film of cubic V₃Sn (111) on hexagonal Li₃P (101̄0), coincidence cell 2 by ML-r²SCAN+rVV10 with HSE06 band edges (remark: this method failed a lab check) => barrier height Φ_Bn -0.13 eV
P42/mnm GeO2(110) on Pnma Sr2Si(001) by ML-r²SCAN+rVV10 with HSE06 band edges => valence band offset of GeO₂ with respect to Sr₂Si -3.42 eV